According to ML-r²SCAN, AuSn on CdTe(001) has an interfacial energy γ of 0.53 J m-2.
According to ML-r²SCAN, the LaH2/Ge(111) contact has an interfacial energy γ of -0.29 J m-2.
According to ML-r²SCAN, ZrZn2 on Ge(001) has an interfacial energy γ of 0.23 J m-2.
At the ML-r²SCAN level, the MgRh/H-terminated diamond(100) contact shows an interfacial energy γ of 1.49 J m-2.
At the ML-r²SCAN level, the ScRh/ZnS(001) contact shows an interfacial energy γ of 0.00 J m-2.
At the ML-r²SCAN level, ScRh on diamond(001) shows an interfacial energy γ of 3.46 J m-2.
According to ML-r²SCAN, the NbIr3/InAs(100) contact has an interfacial energy γ of 1.33 J m-2.
At the ML-r²SCAN level, the Sn/SiGe(110) contact shows an interfacial energy γ of 0.55 J m-2.
According to ML-r²SCAN, the Mo3Os/InP(100) contact has an interfacial energy γ of 0.75 J m-2.
According to ML-r²SCAN, Pt7Cu on c-BN(110) has an interfacial energy γ of 3.70 J m-2.
At the ML-r²SCAN level, Sr on c-BN(110) shows an interfacial energy γ of 2.61 J m-2.
According to ML-r²SCAN, the HfPt3/Ga2AsP(110) contact has an interfacial energy γ of 1.04 J m-2.
According to ML-r²SCAN, the Au2Bi/β-Ga2O3(100) contact has an interfacial energy γ of 1.03 J m-2.
According to ML-r²SCAN, the Nb3Os/AlGaN2(10-10) contact has an interfacial energy γ of 1.35 J m-2.
According to ML-r²SCAN, the Er/3C-SiC(110) contact has an interfacial energy γ of 0.77 J m-2.
At the ML-r²SCAN level, Ni5Ga3 on Ge(110) shows an interfacial energy γ of 0.79 J m-2.
At the ML-r²SCAN level, the Ni2In3/Si(100) contact, with N segregation shows an interfacial energy γ of 0.58 J m-2.
According to ML-r²SCAN, the TaV2/AlP(110) contact has an interfacial energy γ of 0.43 J m-2.
At the ML-r²SCAN level, the YRh2/InP(100) contact shows an interfacial energy γ of -0.30 J m-2.
At the ML-r²SCAN level, the ScNi/AlGaSb2(001) contact shows an interfacial energy γ of -0.09 J m-2.
According to ML-r²SCAN, the ZrMo2/ZnO(000-1) contact has an interfacial energy γ of -3.87 J m-2.
According to ML-r²SCAN, the TiSe/Ge(110) contact has an interfacial energy γ of 0.93 J m-2.
At the ML-r²SCAN level, Rh2Ge on AlSb(110) shows an interfacial energy γ of 0.08 J m-2.
At the ML-r²SCAN level, the Ti2Ga/CdSe(000-1) contact shows an interfacial energy γ of -0.14 J m-2.
According to ML-r²SCAN, the YPt3/BeTe(110) contact has an interfacial energy γ of 0.26 J m-2.
At the ML-r²SCAN level, the HfNi2Ga/AlSb(001) contact shows an interfacial energy γ of 0.62 J m-2.
At the ML-r²SCAN level, the Fe/BP(001) contact shows an interfacial energy γ of 3.62 J m-2.
At the ML-r²SCAN level, the HfRu/Si(111) contact shows an interfacial energy γ of 0.85 J m-2.
According to ML-r²SCAN, the Pt2Sn3/BeTe(110) contact has an interfacial energy γ of 0.86 J m-2.
According to ML-r²SCAN, Y on H-terminated diamond(110) has an interfacial energy γ of 0.04 J m-2.
According to ML-r²SCAN, the CuSe2/AlGaAs2(001) contact has an interfacial energy γ of 0.04 J m-2.
According to ML-r²SCAN, the Ag3Sb/InAs(100) contact has an interfacial energy γ of 0.53 J m-2.